| crystal | symmetry | case | functional | remark | result |
|---|---|---|---|---|---|
| W(110) deposited on anti-CdI2-structured Nb2C(01−12) | - | - | ML-r²SCAN+rVV10 | this method failed a lab check | interface separation energy 4.3 J/m2 |
| PdUSe3 | Pnma | (120) face | ML-r²SCAN+rVV10 | - | WF 5.2 eV |
| C11H10Br2O2S2 | P-1 | - | ML-HSE06 | - | predicted energy band gap 3.4 eV |
| bilayer SbTe2 | - | - | ML-r²SCAN+rVV10 | this method failed a lab check | separation energy per unit area 0.36 J/m2 |
| La3Bi5O12 | Ia-3d | - | ML-r²SCAN, quasi-harmonic to first order | - | mean linear thermal expansion coefficient at room temperature from r2SCAN 9 ×10⁻⁶ K⁻¹ |
| Ra4NbTi2SbO12 | R-3m | - | ML-HSE06 | - | formation energy from the elements -2.8 eV atom⁻¹ |
| Mo2C(101) (Pbcn) on top of SrMg2Bi2(0001) (P-3m1), lattice match 3 | - | - | ML-r²SCAN+rVV10 with HSE06 band edges | this method failed a lab check | n-type barrier height 0.4 eV |
| interface of β-Ga1.75Al0.25O3 with β-Al1.25In0.25Ga0.5O3 (substrate: β-Al0.75Ga1.25O3(001)) | - | - | an ML model of a dielectric-dependent hybrid + spin-orbit coupling | this method failed a lab check | Ec(second layer) - Ec(first layer) 0.4 eV |